These calculated values have been blurred a little, so none is exact

approximate HSE06 run on ferroelectric orthorhombic HfO2, complex of substitutional strontium on the hafnium sublattice and titanium substituting for hafnium (remark: the host may rearrange around Sr_Hf–Ti_Hf(+1); the host may rearrange around Sr_Hf–Ti_Hf(0)) finished: +1/0 level, VBM-referenced = 0.72 eV